Surrogate-model predictions

baddeleyite (ZrO2), Ta at a site normally held by Zr and S at a site normally held by O on neighbouring sites by ML-predicted HSE06 -> defect-pair binding energy for S_O(+6) + Ta_Zr(+1) → S_O–Ta_Zr(+7) -1 eV
bulk 2H-WSe2, indium at a tungsten site paired with a V_W vacancy by surrogate HSE06 -> energy lowering upon pairing, In_W(-2) + v_W(-1) → In_W–v_W(-3) 0.25 eV
4H-SiC [P6_3mc], vanadium interstitial defect complexed with substitutional As on the C site by surrogate DFT-HSE06 -> Eb (As_C• + vanadium_i× ⇌ (As_C–vanadium_i)•, positive = bound) 0.34 eV
cubic Sc2O3 [Ia-3], Ag on Sc's site next to Hf on Sc's site by ML-HSE06 -> binding energy of the +1 complex 0.18 eV
wurtzite ZnO [P63mc], interstitial Cu next to interstitial vanadium (V, which isn't a vacancy) by surrogate hybrid DFT (HSE06) -> binding energy (> 0 is attractive) for neutral defects 0.07 eV
zinc-blende GaAs, As_Ga-Re_Ga complex by ML-predicted HSE06 -> binding energy of the complex formed via As_Ga(0) + Re_Ga(0) → As_Ga–Re_Ga(0) 0.34 eV
silicon, nearest-neighbor pair of a Li atom at an interstitial site and Ag in place of one Si atom by ML-predicted HSE06 -> charge-conserving binding energy for Ag_Si(-2) + Li_i(+1) → Ag_Si–Li_i(-1) 1.2 eV
bixbyite Y2O3, oxygen at an yttrium site beside a silver atom occupying an yttrium site by ML-HSE06 -> complex binding energy, Ag_Y(0) + O_Y(+1) → Ag_Y–O_Y(+1) 1.21 eV
θ-Al2O3 [C2/m], N substituting for O next to S replacing an O atom by ML-HSE06 -> energy released by the reaction N_O(+1) + S_O(+1) → N_O–S_O(+2) 1.82 eV
monoclinic HfO2, extra Cu atom between lattice sites as a nearest neighbour of substitutional Al on the Hf site by surrogate HSE06 -> complex binding energy for total charge -2 0.47 eV
wurtzite GaN, Y-on-Ga substitution as a nearest neighbour of O occupying one N site by estimated HSE06 -> binding energy for all-neutral constituents 0.45 eV
β-Ga2O3, 1NN complex of Y occupying one Ga site with the O interstitial by estimated HSE06 -> binding energy at E_F = mid-gap 0.42 eV
rutile GeO2 [P42/mnm], Li_Ge-Sb_Ge pair by ML-HSE06 -> stabilization energy of the pair in Li_Ge(-3) + Sb_Ge(+1) → Li_Ge–Sb_Ge(-2) 1.35 eV
C [Fd-3m], Ge in place of one C atom paired with interstitial O by ML-HSE06 -> binding energy (positive if they attract) (between neutral defects) 0.03 eV
wurtzite BeO [P63mc], B in place of one Be atom next to a Co interstitial by ML-predicted HSE06 -> binding energy (positive if they attract) (B_Be(-3) + Co_i(-1) → B_Be–Co_i(-4)) 2.26 eV
CuAu-I ordered InGaAs2, nearest-neighbor pair of silicon replacing a gallium atom and an oxygen atom occupying an arsenic site, an ordered alloy by ML-estimated HSE06 -> binding energy (positive if they attract) (O_As(+1) + Si_Ga(+1) + 2 e⁻ → O_As–Si_Ga(0)) 0.4 eV
β-Si3N4 [P63/m], first-neighbour pair formed by an interstitial C atom and Sr at a site normally held by Si by surrogate HSE06 -> fixed-charge binding energy for Sr_Si(0) + C_i(+2) → Sr_Si–C_i(+2) 1.87 eV
HfZrO4 [Pc], complex of Y substituting for Zr and one O atom in an interstitial position at nearest-neighbour separation, an ordered alloy by ML-predicted HSE06 -> binding energy (positive if they attract) (between neutral defects) 0.73 eV
wurtzite AlN, Sn on the Al sublattice directly beside a single Ca atom replacing Al by estimated HSE06 -> pair binding energy (Ca_Al(0) + Sn_Al(+1) → Ca_Al–Sn_Al(+1)) 0.16 eV
zinc-blende InP, La_In substitution paired with interstitial Cu by ML-predicted HSE06 -> binding energy (positive if they attract) (between neutral defects) 0.12 eV
cubic BN, single Se atom replacing N as a nearest neighbour of Si at a site normally held by B by estimated HSE06 -> binding energy (positive if they attract) (Fermi level at the conduction band's bottom) 2.04 eV
α-quartz SiO2 [P3221], Sn at a Si site beside Se in place of one O atom by surrogate HSE06 -> binding energy when E_F lies at mid-gap 0.57 eV
bixbyite In2O3 [Ia-3], Mo on In's site next to interstitial Cr by estimated HSE06 -> reaction energy gain for Mo_In(+1) + Cr_i(+1) → Mo_In–Cr_i(+2) 0.34 eV
hafnon (HfSiO4), Y_Si-Zn_Si pair by ML-estimated HSE06 -> charge-conserving binding energy for Y_Si(-1) + Zn_Si(-1) → Y_Si–Zn_Si(-2) 0.01 eV